Crystal; Symmetry; Theory; Reflectance (λ = 450 nm) [%]
Ca3InNi; Fmmm, orthorhombic; ML-r²SCAN; 53.6
HfRh; Cmcm, orthorhombic; ML-r²SCAN; 44.8